* Ta2Pt3Se8 (Pbam), Se vacancy: ML-DD-RSH-CAM (remark: further charges may be stable) (+/0) defect level above the top of the valence band 0.24 eV
* Ga5P3O3 (Pmm2, #25), C atom occupying a P lattice site: ML-HSE06 hybrid DFT (remark: further charges may be stable) (0/-) defect level above the top of the valence band 0.21 eV
* Sc5SiTe9Au3 (100) (C2/m, #12): an ML model of the study of adsorption in HSE06 (starting from r2SCAN+rVV10's structures) E_ads(O) from HSE06 -0.53 eV
* amorphous HfO2/W3Sr interface: ML-r2SCAN meta-GGA (remark: a learned potential made the glass; this method failed a lab check) EWF 3.26 eV
* Cu2Cs3Br6 (110) (I4/mmm, #139): ML-r2SCAN meta-GGA E_vac − E_F 5.17 eV
* PtScLa (001) (P4/nmm, #129): ML-r2SCAN meta-GGA r²SCAN adsorption energy of NH3 -0.84 eV
* cubic ScS (100)/orthorhombic BaB2Se6 (001) interface: ML-r2SCAN+rVV10 with HSE06 band edges (remark: this method failed a lab check) n-type Schottky barrier height 0.79 eV
* Sr4TlFeSn3Pt2 (P3m1): ML-r2SCAN meta-GGA enthalpy of formation -0.64 eV per atom
* face-centered cubic Au (100)/orthorhombic InSbS3 (001) interface: ML-r2SCAN+rVV10 with HSE06 band edges (remark: this method failed a lab check) n-type Schottky barrier height 0.41 eV
* NiAg (001) (Pmma, #51): ML-r2SCAN meta-GGA E_vac − E_F 4.37 eV
* V2MnK2O7 (P-421m, #113): ML-r2SCAN+U (remark: without LO-TO splitting) ω_max(Γ) 947 cm^-1
* amorphous Fe82Si11Ti7: ML-r2SCAN meta-GGA (remark: a learned potential made the glass) volumetric mass density 7.07 g cm⁻³
* amorphous HfO2/crystalline MoW interface: ML-r2SCAN meta-GGA (remark: a learned potential made the glass) work of separation with slabs frozen at the interface geometry 2.62 J m-2
* glassy 71.7SiO2–19.6SrO–8.7Al2O3 (mol%): ML-r2SCAN+rVV10 (remark: a learned potential made the glass) volumetric mass density 2.79 g cm⁻³
* cubic PtAl (100)/cubic spinel ZnAl2S4 (110) interface: ML-r2SCAN+rVV10 with HSE06 band edges (remark: this method failed a lab check) n-type Schottky barrier height 1.12 eV
* Ga2Ca3Ge2 (121) (Immm, #71): ML-RPBE ΔE_Cl (RPBE) -2.09 eV
* Sc4Ba3O9 (R3, #146): ML-r2SCAN meta-GGA static ε_r 31.3
* SnCdBa (C2/m, #12): ML-r2SCAN meta-GGA ρ(300 K) 91 uOhm cm
* Rb2TaNiS4 (Fddd): ML-r2SCAN+rVV10 m_e* 13.4 m_0
* TaN (100)/single-layer SnSe2 junction: ML-r2SCAN+rVV10 with HSE06 band edges (remark: this method failed a lab check) n-type Schottky barrier height 0.06 eV
* Cmcm BaPd(010) on Pnma CsPbBr3(010), fit 2: ML-r2SCAN+rVV10 with HSE06 band edges (remark: this method failed a lab check) n-type Schottky barrier height 0.13 eV
* Pd3PtSb4 (P2/m): ML-r2SCAN meta-GGA K_0 119 GPa
* AlAuPd (10-10) (P-62m, #189): an ML model of the study of adsorption in HSE06+D4 (starting from r2SCAN's structures) adsorption energy of oxygen from HSE06 with the D4 dispersion correction -0.21 eV
* FeP2O6 (Pm, #6): ML-r2SCAN meta-GGA (remark: without LO-TO splitting) ω_max(Γ) 1286 cm^-1